compound	symmetry	theory	result
Ge₆Sn₇O₂₆	C2/c	ML-HSE06, on the structure from r²SCAN	HSE06 electronic dielectric constant 3.5
Al₂O₃/La₂O₃-doped SiO₂ glass (9.6 mol% Al₂O₃ and 3.4 mol% La₂O₃)	-	an ML model of a learned potential	mass density 2.5 g/cm3